| formula | space group | system | theory | remark | result |
|---|---|---|---|---|---|
| KDySe₂ | R3̄m | Dyᵢ center, at the chemical potential limit most favorable to the defect | ML-r2SCAN+rVV10 with HSE06 band edges | further charges may be stable | ΔH_f (E_F = E_VBM + E_g/2) 1.63 eV |
| K₉Ga₄As₇ | P1 | temperature: 300 | ML-r2SCAN+rVV10 | - | direction-averaged phonon thermal conductivity of the isotopically pure crystal at 300 K from the Boltzmann transport equation with r2SCAN 0.52 W/(m K) |
| K₅AgI₄ | I4/m | neutral V_K center, K-rich | ML-r2SCAN | - | E_form 2.42 eV |
| CaHf on amorphous ZrO2 with 7 O/nm² between them | - | - | ML-r2SCAN | a learned potential made the glass | W_sep (unrelaxed) 3.48 J m-2 |
| CaAu | Pm3̄m | Au_Ca + Ca_Au antisite pair, charge: 0 | ML-r2SCAN | - | formation energy of a pair of neighbouring anti-site defects 2.54 eV |
| CaBe₂Se₃ | Cc | (131̄) surface | an ML model of the study of adsorption in HSE06+D4 (starting from r2SCAN's structures) | - | energy of adsorption of CO from the D4-corrected HSE06 hybrid functional -0.75 eV |
| CsPuF6 | F-43m | - | ML-HSE06 | - | predicted E_g 3.64 eV |
| NaZr₉Nb₃C₅ | Imma | (110) surface | ML-r2SCAN | - | electron work function 3.45 eV |
| InAs/In0.4375Al0.5625As0.1875Sb0.8125 on In0.125Al0.875Sb(001) | - | - | ML-HSE06 with spin–orbit coupling | this method failed a lab check | hole barrier from the first layer into the second layer -0.21 eV |
| Ni₃Ge–BAs(110) interface | - | - | ML-r2SCAN with HSE06 band edges | this method failed a lab check | n-type Schottky barrier 1.43 eV |
| film of Nb(110) on cubic perovskite-structured SrVO₃(110) | - | - | ML-r2SCAN+rVV10 | this method failed a lab check | ideal work of separation 2.60 J m-2 |
| NaMn3O7 | R-3 | (01-12) surface, from the bulk band edges | ML-r2SCAN | - | E_vac − E_VBM 6.60 eV |
| Ca4(CN2)N2 | P2/m | (101) surface | ML-r2SCAN | - | E_vac − E_VBM 2.59 eV |
| BaRh₈Ga₂₂Zn | P4/mmm | (111) surface | ML-RPBE | - | RPBE adsorption energy of O -0.22 eV |
| paraelectric Sn₂P₂S₆ | - | (011) surface | ML-r2SCAN+rVV10 | - | E_vac − E_VBM 6.00 eV |
| amorphous Zr₀.₉Al₀.₁O₀.₈₆N₀.₇₃ | - | - | ML-r2SCAN+rVV10 | a learned potential made the glass | Young's modulus (Y) 152 GPa |
| amorphous C₄₇H₅₃ (ρ = 1.895 g/cm³) | - | - | ML-r2SCAN+rVV10 | a learned potential made the glass | ΔE_f 0.09 eV/atom |
| Nb–diamond(111) interface | - | - | ML-r2SCAN with HSE06 band edges | this method failed a lab check | n-type Schottky barrier 4.16 eV |
| Ca2TmSbO6 | P21/c | - | ML-r2SCAN | - | electron effective mass 0.56 mₑ |
| GaTaO4 | P2/c | W on Ta's site | ML-r2SCAN with HSE06 band edges | further charges may be stable | transition level ε(0/+) measured from the VBM 3.86 eV |
| LaGaSe₂ | Cm | - | ML-r2SCAN and r2SCAN+rVV10 | - | low-frequency dielectric constant 22.2 |
| RbFeS₂ | Immm | - | ML-r2SCAN+rVV10 and HSE06 | - | low-frequency dielectric constant 7.7 |
| beta-MgSO₄ | - | Co_Mg center | ML-DD-RSH-CAM | further charges may be stable | transition level ε(-/0) measured from the VBM 7.73 eV |
| PdPtSi | Pnma | - | ML-r2SCAN | - | orientation-averaged linear expansion coefficient α(300 K) 10.8 ×10⁻⁶ K⁻¹ |
| β-Al0.5In0.5GaO3/β-In0.5Ga1.5O3 on β-Al1.5In0.25Ga0.25O3(001) | - | - | an ML model of a dielectric-dependent hybrid with spin–orbit coupling | this method failed a lab check | electron barrier from the first layer into the second layer -0.29 eV |
| film of CuAu(101) on FeB-structured TiSi(210) | - | - | ML-r2SCAN+rVV10 | this method failed a lab check | ideal work of separation 2.65 J m-2 |
| Ca₂SnGeS₄ | P3₁ | (101̄0) surface, from the bulk band edges | ML-HSE06 | - | E_vac − E_VBM 4.51 eV |
| Mg₄ZnTe₅ | I4̄ | - | ML-r2SCAN | - | direction-averaged phonon thermal conductivity of the isotopically pure crystal at 300 K from the Boltzmann transport equation with r2SCAN 11.7 W/(m K) |
| MgSc in contact with a-Al₂O₃ | - | - | ML-r2SCAN | a learned potential made the glass | W_sep (unrelaxed) 2.51 J m-2 |
| In₀.₁₂₅Al₀.₅₆₂₅Ga₀.₃₁₂₅As/Al₀.₅₆₂₅Ga₀.₄₃₇₅As interface grown on GaAs(110) | - | - | ML-HSE06 with spin–orbit coupling | this method failed a lab check | electron barrier from the first layer into the second layer 0.06 eV |
| cubic VN(100)/tetragonal CuGaS₂(101) | - | - | ML-r2SCAN+rVV10 with HSE06 band edges | this method failed a lab check | n-type Schottky barrier 0.96 eV |
| Mn₁₉Fe₃CoAs₁₀Pb₄ | Pm | - | ML-r2SCAN | - | predicted E_g 0.00 eV |